Machine-learning estimates, not calculations

estimated r²SCAN+rVV10 gives orthorhombic Ir₂Si(010) deposited on cubic Rh(110) a work of separation (WoS) of 4.63 J/m^2.

estimated r²SCAN+rVV10 gives a Cu(001)/bixbyite-type In₂O₃(110) stack (remark: this method failed a lab check: a work of adhesion's change between two substrates) an interfacial cleavage energy of 1.72 J/m^2.

estimated r²SCAN+rVV10 predicts that hexagonal YCu₅(0001) deposited on cubic Cr(100) has a work of separation (WoS) of 2.81 J/m^2.

estimated r²SCAN+rVV10 gives P21/m MoTe2(001) on Pnma NiGe(101) a work of separation (WoS) of 1.06 J/m^2.

estimated r²SCAN+rVV10 gives tetragonal MoO₂(101) deposited on tetragonal Ti₅Te₄(100) a work of separation (WoS) of 1.43 J/m^2.

estimated r²SCAN+rVV10 predicts that cubic SnTe(100) deposited on cubic GaN(110) has a work of separation (WoS) of 1.08 J/m^2.

estimated r²SCAN+rVV10 predicts that tetragonal Pt₂Si(112) deposited on trigonal TiTe₂(0001) has a work of separation (WoS) of 0.92 J/m^2.

estimated r²SCAN+rVV10 predicts that hexagonal Ti₂GaC(0001) deposited on W(100) (Im3̄m) has a work of separation (WoS) of 4.73 J/m^2.

estimated r²SCAN+rVV10 predicts that hexagonal Tc(101̄1) deposited on cubic VRh₃(110) has a work of separation (WoS) of 5.27 J/m^2.

estimated r²SCAN+rVV10 predicts that cubic LaRu₂(100) deposited on cubic Cu₃Au(100) has a work of separation (WoS) of 3.41 J/m^2.

estimated r²SCAN+rVV10 gives a CuAu(101)/LiGaO₂(100) stack (remark: this method failed a lab check: a work of adhesion's change between two substrates) an interfacial cleavage energy of 1.44 J/m^2.

estimated r²SCAN+rVV10 predicts that cubic RuAl(111) deposited on cubic InP(111)A (remark: this method failed a lab check: work of separation) has a work of separation (WoS) of 3.74 J/m^2.